Surrogate-model predictions

* monoclinic ZrO2, nearest-neighbour configuration of a single Ba atom replacing Zr and the Ca_Zr substitutional defect: ML-estimated HSE06 binding energy (positive if they attract) (Ba_Zr(+1) + Ca_Zr(0) → Ba_Zr–Ca_Zr(+1)) 1.45 eV
* β-Si3N4, Be on the Si site paired with Be substituting for Si: estimated HSE06 pair binding energy for a Fermi level at the valence band's top 1.28 eV
* rutile TiO2 in P42/mnm, complex of Mo substituting for Ti and substitutional Y on the Ti sublattice: ML-predicted HSE06 (remark: shallow levels aren't counted) thermodynamic charge transition level (+1/0) from the valence band 2.36 eV
* β-Ga2O3, Na on Ga's site next to Ti on Ga's site: ML-HSE06 binding energy (positive if they attract) (Na_Ga(-2) + Ti_Ga(+1) → Na_Ga–Ti_Ga(-1)) 1.19 eV
* HfSiO4 in I41/amd, W on Si's site next to Zn on Si's site: estimated HSE06 binding energy (positive if they attract) (between neutral defects) 6.23 eV
* diamond (C), O interstitial paired with a single Be atom replacing C at nearest-neighbour distance: surrogate HSE06 binding energy of the -1 complex 2.35 eV
* cubic Y2O3, first-neighbour pair formed by Ti at a site normally held by Y and a single F interstitial: ML-estimated HSE06 (remark: shallow levels aren't counted) transition level below conduction band (-1/-2) 0.38 eV
* wurtzite AlN, 1NN complex of a vacancy left by a missing N atom with substitutional Cl on the N site: estimated HSE06 (remark: shallow levels aren't counted) +5/+3 level relative to the VBM 0.21 eV
* YOF in R-3m, Ba interstitial [+2], rhombohedral: estimated r2SCAN migration barrier 1.99 eV
* Au in Fm-3m, Pt hopping via vacancies, fcc, on Au's site, paired with a vacancy of Au: ML-predicted r2SCAN migration enthalpy 1.15 eV
* 2H-MoS2 in P63/mmc, nearest-neighbor pair of a F_i interstitial and a Sn atom occupying a Mo site: ML-HSE06 energy lowering upon pairing, Sn_Mo(-2) + F_i(-1) → Sn_Mo–F_i(-3) -0.66 eV
* MgO in Fm-3m, nearest-neighbor pair of Sn in place of one Mg atom and substitutional Na on the Mg sublattice: ML-estimated HSE06 complex binding energy with E_F at the conduction band's bottom -0.07 eV
* α-quartz SiO2, substitutional arsenic on the silicon sublattice next to iron substituting for silicon: ML-HSE06 (remark: shallow levels aren't counted) ε(+1/0) above the valence band maximum 1.12 eV
* tetragonal SrTiO3, aluminum at a strontium site next to substitutional germanium on the strontium sublattice: estimated HSE06 (remark: shallow levels aren't counted) +1/-1 level below the conduction band minimum 0.08 eV
* sapphire (Al2O3), Li substituting for Al beside a Be atom occupying an Al site: estimated HSE06 charge-conserving binding energy for Be_Al(0) + Li_Al(0) → Be_Al–Li_Al(0) 0.93 eV
* zinc-blende GaAs, Ta interstitial, q = +4: ML-estimated r2SCAN activation energy for migration 1.93 eV